| crystal | symmetry | system | theory | remark | result |
|---|---|---|---|---|---|
| In$_{0.6875}$Al$_{0.125}$Ga$_{0.1875}$P/InAlAs (In fraction 0.5) heterojunction, coherently strained to (001)-oriented ZnS$_{0.25}$Te$_{0.75}$ | - | - | ML-HSE06 + spin-orbit coupling | this method failed a lab check | conduction band offset E$_{c}$(In$_{0.5}$Al$_{0.5}$As) − E$_{c}$(In$_{0.6875}$Al$_{0.125}$Ga$_{0.1875}$P) 0.02 eV |
| MnAl$_{2}$Ga$_{3}$Pd$_{6}$N$_{3}$ | No. 25 | - | ML-DFT-r2SCAN | - | plasma frequency ω$_{p}$ 3.37 eV |
| Rb3BiBr6 | Pnma | - | ML-DFT-HSE06 | - | predicted E$_{g}$ 4.27 eV |
| Re(0001) on KBr(001) (rock salt structure) | - | - | ML-r2SCAN+rVV10 with HSE06 band edges | - | electron injection barrier 2.25 eV |
| Al6As4S15 | P4/nmm | - | ML-DFT-r2SCAN | - | valence-band hole effective mass 2.76 m₀ |
| Nb$_{2}$O$_{2}$(SeO$_{4}$)$_{3}$ | No. 33 | - | ML-DFT-r2SCAN | - | CBM effective mass 2.60 m₀ |
| body-centered cubic Mg | - | dilute limit of Si doping | ML-DFT-r2SCAN | - | solution energy relative to the elemental solute 0.13 eV |
| CuGaTe$_{2}$ (103) [I-42d]/PbS (100) [Fm-3m] heterojunction | - | - | ML-r2SCAN+rVV10 with HSE06 band edges | - | valence band offset E$_{v}$(CuGaTe$_{2}$) − E$_{v}$(PbS) 0.24 eV |